1. Al4RuO8 (No. 2): ML-r²SCAN vibrational free energy (600 K) 13 meV/atom
2. Mn3In6Se3S7O2 (No. 2): ML-r2SCAN+rVV10 vibrational free energy (600 K) -150 meV/atom
3. LaSc3(BO3)4 (C2/c): ML-r²SCAN vibrational free energy (600 K) 7 meV/atom
4. MgAlSbSe (No. 160): ML-r²SCAN vibrational free energy (600 K) -151 meV/atom
5. CuBaO2 (No. 12): ML-r2SCAN+U vibrational free energy (600 K) -115 meV/atom
6. Ba2MgO3 (No. 15): ML-r²SCAN vibrational free energy (600 K) -109 meV/atom
7. LaAuS2 (No. 7): ML-r2SCAN+rVV10 vibrational free energy (600 K) -188 meV/atom
8. Ga6GePd7Ru (Fd-3m): ML-r²SCAN vibrational free energy (600 K) -188 meV/atom
9. CsCuZrS3 (No. 63): ML-r²SCAN vibrational free energy (600 K) -159 meV/atom
10. CuCr2Te4 (No. 227): ML-r2SCAN+rVV10 vibrational free energy (600 K) -182 meV/atom
11. Bi3AlS6 (No. 36): ML-r2SCAN+rVV10 vibrational free energy (600 K) -168 meV/atom
12. Na3YbF7 (No. 8): ML-r²SCAN vibrational free energy (600 K) -116 meV/atom
13. PbCuP2O7 (No. 14): ML-r²SCAN vibrational free energy (600 K) -27 meV/atom
14. ZrIr (No. 63): ML-r²SCAN vibrational free energy (600 K) -181 meV/atom
15. Ba2Zn2Sb3 (No. 12): ML-r2SCAN+rVV10 vibrational free energy (600 K) -232 meV/atom
16. SrOs2Mg9 (No. 191): ML-r²SCAN vibrational free energy (600 K) -146 meV/atom
17. CaCo2Bi9 (No. 191): ML-r²SCAN vibrational free energy (600 K) -267 meV/atom
18. Ti2ZrTe (Cmmm): ML-r²SCAN vibrational free energy (600 K) -148 meV/atom
19. Ti6Ga3Fe6Si11Sb3As4 (No. 4): ML-r²SCAN vibrational free energy (600 K) -94 meV/atom
20. Ca2ThH8 (No. 18): ML-r²SCAN vibrational free energy (600 K) 66 meV/atom
21. BaZn4As6 (C2/c): ML-r²SCAN vibrational free energy (600 K) -183 meV/atom
22. K2CdSnTeSeS2 (No. 1): ML-r²SCAN vibrational free energy (600 K) -206 meV/atom
23. K2MoF6 (No. 225): ML-r2SCAN+U+rVV10 vibrational free energy (600 K) -132 meV/atom
24. Cu4O(PO4)2 (Pnma): ML-r²SCAN vibrational free energy (600 K) -27 meV/atom
25. Pr3Nb2IrO11 (No. 145): ML-r²SCAN vibrational free energy (600 K) -59 meV/atom
26. CaSe2O6F2 (No. 147): ML-r2SCAN+rVV10 vibrational free energy (600 K) -66 meV/atom
27. MgZrGe2S7 (No. 5): ML-r²SCAN vibrational free energy (600 K) -120 meV/atom
28. Li2CaSiSe4 (No. 121): ML-r2SCAN+rVV10 vibrational free energy (600 K) -138 meV/atom
29. Dy3CdO2(BH4)2Br4F (Pm): ML-r2SCAN+rVV10 vibrational free energy (600 K) 4 meV/atom
30. Sr(BH4)2 (No. 84): ML-r²SCAN vibrational free energy (600 K) 131 meV/atom
31. EuCoOSe (No. 186): ML-r²SCAN vibrational free energy (600 K) -146 meV/atom